Machine-learning estimates, not calculations

- InGaZnO$_{4}$ (P2/m, #10), nearest-neighbor $\mathrm{P_{In}}$–$\mathrm{Sr_{Zn}}$ pair, an ordered alloy: surrogate HSE06 binding energy (positive if they attract) (P_In(0) + Sr_Zn(0) → P_In–Sr_Zn(0)) 0.45 eV
- HfZrO$_{4}$ (Pc, #7), nearest-neighbor $\mathrm{H_{i}}$–$\mathrm{Zr_{i}}$ pair, an ordered alloy: ML-predicted HSE06 binding energy (positive if they attract) (H_i(-1) + Zr_i(+1) → H_i–Zr_i(0)) 0.87 eV
- 2H-MoS$_{2}$ (P6$_{3}$/mmc, #194), nearest-neighbor $\mathrm{Nb_{Mo}}$–$\mathrm{v_{S}}$ pair: surrogate HSE06 binding energy (positive if they attract) (Fermi level at mid-gap) 0.06 eV
- diamond cubic Si (Fd-3m), P on Si's site next to interstitial H: ML-HSE06 binding energy (positive if they attract) (between neutral defects) 1.45 eV
- alpha-Al$_{2}$O$_{3}$ (R$\bar{3}$c, #167), nearest-neighbor $\mathrm{Al_{i}}$–$\mathrm{Fe_{i}}$ pair: estimated HSE06 binding energy (positive if they attract) (Al_i(+3) + Fe_i(+2) → Al_i–Fe_i(+5)) -1.63 eV
- 4H-SiC (P63mc), P on C's site next to Te on C's site: surrogate HSE06 binding energy (positive if they attract) (P_C(+1) + Te_C(+2) → P_C–Te_C(+3)) -0.91 eV
- β-Ga$_{2}$O$_{3}$, nearest-neighbor $\mathrm{P_{O}}$–$\mathrm{N_{i}}$ pair: estimated HSE06 binding energy (positive if they attract) (P_O(-1) + N_i(-1) → P_O–N_i(-2)) -0.1 eV
- C (Fd$\bar{3}$m, #227), nearest-neighbor $\mathrm{Cr_{i}}$–$\mathrm{H_{i}}$ pair: ML-predicted HSE06 binding energy (positive if they attract) (Fermi level at mid-gap) 2.9 eV